Please note that all values here are machine-learned estimates of the indicated method's results, not actual calculations or measurements. Some random noise has been added.

Estimated binding energy (positive if they attract) (between neutral defects) for a Zr(i)-Na(i) pair in diamond cubic elemental silicon (Fd-3m) (ML-estimated HSE): 1.1 eV.
The ML-estimated HSE number for the binding energy of the complex (neutral defects, positive means attraction) of Al at the Si position neighboring Au at the Ge position (Al_Si–Au_Ge) in zinc-blende SiGe (chemically ordered alloy) is 0.4 eV.
Method: ML-estimated HSE; property: E_bind for neutral pair from neutral constituents (> 0 is attractive); structure: a Cl–Hf defect pair (Cl_{Ge}–Hf_{Ge}) in germanium; value: 2.2 eV.
ML-estimated HSE pairing energy (positive = bound) for neutral defects for the Li–O complex (Li_Ge–O_Ge) in zinc-blende Si0.5Ge0.5 (F-43m, compositionally ordered alloy): 2.4 eV.
The short answer is that the ML-estimated HSE trap binding energy (last interstitial only, all species neutral, positive if trapped) for diamond-cubic germanium (No. 227) containing the silver interstitial attached to the C3V cluster is 3.9 eV.
Within the ML-estimated HSE approximation, the incremental interstitial binding energy for a vacant site bordered by three In in substitutional positions in diamond cubic Si (Fd-3m) after capturing an interstitial boron atom (remark: all defects neutral) takes the value 3.6 eV.
Based on ML-estimated HSE, the binding energy Eb for neutral defects (energy cost of separating the pair) for the Hf_{Si}–In_{Si} center in Si is estimated at about 0.8 eV.
The binding energy (positive if they attract) (between neutral defects) for the N–Pt complex (N_Si–Pt_i) in diamond cubic Si, according to ML-estimated HSE, is 1.77 eV.
The ML-estimated HSE functional places the stepwise interstitial binding energy for the H_i defect held at a dopant-vacancy complex of composition AsV in diamond-cubic Ge (Fd-3m) (remark: all defects neutral) at 2.59 eV.
Property: interstitial-to-cluster binding energy; system: interstitial palladium held at the vacancy-centred Ga4V cluster in diamond cubic Si (Fd-3m) (remark: all defects neutral); ML-estimated HSE value: 2.27 eV.
The ML-estimated HSE number for the complex binding energy (positive if bound) for neutral defects of the F<sub>Si</sub>–S<sub>Si</sub> complex in diamond cubic silicon is 2.7 eV.
The ML-estimated HSE prediction for the binding energy Eb (neutral pair from neutral constituents, energy released on pairing) of a vacancy on the Ge sublattice paired with a vanadium interstitial defect in zinc-blende SiGe (F-43m, no. 216, an ordered alloy) is 2.79 eV.
For reference, the ML-estimated HSE pairing energy for neutral pair from neutral constituents (energy cost of separating the pair) for Fe on Si's site next to Ta on Si's site in diamond cubic Si (Fd-3m) is about 2.54 eV.
ML-estimated HSE binding energy E$_{b}$ (isolated defects minus complex) for neutral pair from neutral constituents for the complex formed by F on the Si site and Ta on the Si site in zinc-blende SiGe (ordered alloy): 2.1 eV.
At the ML-estimated HSE level, the pair binding energy for neutral pair from neutral constituents (energy cost of separating the pair) for As on Si's site next to interstitial Nb in zinc-blende SiGe (F-43m, an ordered alloy) is -0.03 eV.
Modelling the complex formed by a Fe-on-Si substitution and a P-on-Si substitution (Fe_{Si}–P_{Si}) in zinc-blende SiGe (chemically ordered alloy) with ML-estimated HSE, one finds that the pair binding energy (positive means attraction) for neutral defects is about 1.56 eV.
Turning to a pair made of boron at a substitutional site and vanadium at a substitutional site in Ge, the ML-estimated HSE binding energy E_b for neutral defects (energy cost of separating the pair) amounts to 0.80 eV.
